At the ML-r2SCAN+rVV10 level, amorphous TiO$_{2}$-La$_{2}$O$_{3}$ (molar ratio 88.3:11.7) (remark: a learned potential made the glass) shows a density ρ of 4.57 g cm⁻³.

According to ML-r2SCAN+rVV10, a Pd(111)/Li$_{2}$SiO$_{3}$(100) (lithium metasilicate structure) stack (remark: this method failed a lab check) has a W$_{sep}$ of 0.65 J/m^2.

According to ML-DFT-HSE06, $\mathrm{S_{Bi}}$ in Bi$_{2}$Ti$_{2}$O$_{7}$ (Fd$\bar{3}$m, No. 227) (remark: further charges may be stable) has a (0/1+) donor level above the valence band of 2.44 eV.

At the ML-DFT-r2SCAN level, ordered MgTi$_{0.5}$Hf$_{1.5}$N$_{3}$ (C2/m, No. 12) shows a bulk modulus of 231 GPa.

At the ML-DFT-HSE06 level, B10H10AgN2O4 (P-1) shows a predicted band gap of 4.40 eV.

According to ML-r2SCAN+rVV10 with HSE06 band edges, Fm-3m NdS(100) on F-43m AlN(100) (remark: this method failed a lab check; 4f levels left out) has a φ$_{Bn}$ of 1.17 eV.

At the ML-DFT-r2SCAN level, the RbBiIF$_{3}$(110) surface (C2/m, No. 12) (from the bulk band edges) shows an ionization potential of 6.11 eV.

At the ML-DFT-HSE06 level, the Ga$_{2}$GeTe(001) surface (I$\bar{4}$2d, No. 122) (from the bulk band edges) shows an ionization potential of 4.72 eV.